These calculated values have been blurred a little, so none is exact

formula  case  functional  location of ε(+2/0) above the valence band edge [eV]
w-AlN  Ge on Al's site next to Zr on Al's site  approximate HSE06  4